# Surrogate-model predictions for real and hypothetical materials (not calculations)

With ML-r2SCAN+rVV10, we obtain for La8SbAs3Au4 in R-3m a bulk modulus of 66 GPa.
With ML-r²SCAN, we obtain for Ge4SiSb3 in R3m a bulk modulus of 39 GPa.
Calculations on AgGa₂Sn₂ in P4/mbm, No. 127 with ML-r²SCAN yield a bulk modulus of 58 GPa.
With ML-r2SCAN+rVV10, we obtain for Cd₂AlSbTe₂ in Cmc2₁, No. 36 a bulk modulus of 45 GPa.
With ML-r²SCAN, we obtain for LaSiH₄Pd₈ in Cm, No. 8 a bulk modulus of 143 GPa.
Calculations on O₂NbN₃ in Pnma, No. 62 with ML-GGA-PBEsol yield a bulk modulus of 44 GPa.
With ML-r²SCAN, we obtain for Sr₂WMoO₆ in Cc, No. 9 a bulk modulus of 171 GPa.
With ML-r²SCAN, we obtain for Li₃(O₂)F in R-3m, No. 166 a bulk modulus of 76 GPa.
With ML-r2SCAN+rVV10, we obtain for YTiInGaN in P4/mmm, No. 123 a bulk modulus of 109 GPa.
Calculations on Al7SnRu14Au3 in Immm with ML-r²SCAN yield a bulk modulus of 224 GPa.
Calculations on La₂Np₂Cu₃O₁₁ in R-3, No. 148 with ML-r²SCAN yield a bulk modulus of 144 GPa.
Calculations on In₆SiBi₂ in P-62m, No. 189 with ML-r²SCAN yield a bulk modulus of 42 GPa.